Output of a DFT surrogate for real and hypothetical materials:

formula  space group  case  method  remark  (+/0) level relative to the valence band maximum [eV]
Cs₂PaSe₃  Cmcm  point defect Cs_Pa  ML-r2SCAN+rVV10 with HSE06 band edges  further charges may be stable  0.6
CsBeF3  Pnma  F vacancy  ML-DD-RSH-CAM  further charges may be stable  8.9
BiSbO₃  Pnma  point defect Biᵢ  ML-hybrid DFT (HSE06)  further charges may be stable  2.3
Zn2BeO3  Imm2  Er on Zn's site  ML-r2SCAN with HSE06 band edges  further charges may be stable; 4f levels left out  3.5
CsTh₂B₂As₃P₂  P2₁/m  point defect Sr_Cs  ML-DD-RSH-CAM  further charges may be stable  1.0
ordered Mg₀.₅Zn₀.₅S  I-42d  point defect Tm_Mg  ML-r2SCAN with HSE06 band edges  further charges may be stable; 4f levels left out  3.7
Cd₄V₂O₉  P2₁  point defect Oᵢ  ML-r2SCAN with HSE06 band edges  further charges may be stable  0.9
beta-dibarium titanate  -  point defect Nb_Ti  ML-r2SCAN with HSE06 band edges  further charges may be stable  4.6
LaPS₄  I4₁/acd  point defect Na_La  ML-hybrid DFT (HSE06)  further charges may be stable  0.6
ordered Cd₀.₇₅Zn₀.₂₅O  Pmn2₁  point defect Hᵢ  ML-r2SCAN with HSE06 band edges  further charges may be stable  1.3
In2TiO5  Pnma  Hf on In's site  ML-r2SCAN with HSE06 band edges  further charges may be stable  3.6
strontium magnesium diphosphate (SrMgP₂O₇)  P2₁/c  point defect F_O  ML-hybrid DFT (HSE06)  further charges may be stable  4.6